# Estimates from a network trained on simulations (not first-principles results)

ZrAg3Bi3Se8 (#11) by ML-r²SCAN+rVV10 -> estimated Eg 0.64 eV
Co3RhTe8 (#12) by ML-r²SCAN+rVV10 -> estimated Eg 0.00 eV
Ca4Au2Te (P4/mmm) by ML-r²SCAN+rVV10 -> estimated Eg 0.00 eV
ScMo13P9 (#71) by ML-r2SCAN meta-GGA -> estimated Eg 0.00 eV
Ni8SnBiP4 (#12) by ML-r²SCAN+rVV10 -> estimated Eg 0.00 eV
Al4SiO8 (#4) by ML-r²SCAN+U -> estimated Eg 4.90 eV
ScSe (#164) by ML-r²SCAN+rVV10 -> estimated Eg 0.00 eV
TaPd9Sb2 (#123) by ML-r2SCAN meta-GGA -> estimated Eg 0.00 eV
Ge2Ni2Au4B (#139) by ML-r2SCAN meta-GGA -> estimated Eg 0.00 eV
Sc6(CN2)3N4 (#12) by ML-r2SCAN meta-GGA -> estimated Eg 1.64 eV
BiZn3Mn4O12 (#204) by ML-r2SCAN meta-GGA -> estimated Eg 0.00 eV
SrPdBi (#187) by ML-r²SCAN+rVV10 -> estimated Eg 0.00 eV